Neural-network predictions for real and hypothetical materials (not simulated directly):

amorphous La89Sn11 oxide | ML-r2SCAN with HSE06's shift (remark: a learned potential made the glass; this method failed a lab check) | predicted optical band gap E_g from the Tauc plot 4.51 eV
a-Hf0.77Ta0.15Al0.08Ox | ML-r2SCAN with HSE06's shift (remark: a learned potential made the glass; this method failed a lab check) | predicted optical band gap E_g from the Tauc plot 5.07 eV
a-Si0.44Ca0.3Na0.19Mg0.07O1.34 | ML-r2SCAN with HSE06's shift (remark: a learned potential made the glass; this method failed a lab check) | predicted optical band gap E_g from the Tauc plot 5.85 eV
a-Y0.67Si0.2Zr0.13O1.67 | ML-r2SCAN with HSE06's shift (remark: a learned potential made the glass; this method failed a lab check) | predicted optical band gap E_g from the Tauc plot 5.55 eV